Output of a DFT surrogate for materials that may not exist

[ML-r2SCAN+rVV10] CrO2F2 (10-1) (P21/c), from the bulk band edges: E_vac − E_VBM = 9.27 eV
[ML-r2SCAN, quasi-harmonic to first order] BaTb2ZnO5 (P21/m): direction-averaged linear expansion coefficient αL(300 K) computed with the r2SCAN functional = 10.7 ×10⁻⁶ K⁻¹
[ML-r²SCAN] a-ZrO2/crystalline Mo3NbN4 interface, interfacial oxygen 2 nm⁻² (remark: a learned potential made the glass): rigid work of separation = 3.57 J m-2
[ML-HSE] KNaTiF6 (P63/mmc): estimated band gap Eg = 7.15 eV